# Neural-network predictions for possibly hypothetical materials

With ML-DFT-r2SCAN, we obtain for Mg4Zn2Ga3Cu2Pt4 (Pm) a plasma frequency ω_p of 5.74 eV.